Formula; Space group; Method; Predicted VBM–CBM gap [eV]
Ta3VAg4O12; No. 1; ML-GW (G₀W₀@r2SCAN); 2.61
HfZr2Ni4Sb4; I-42m; ML-HSE; 0.88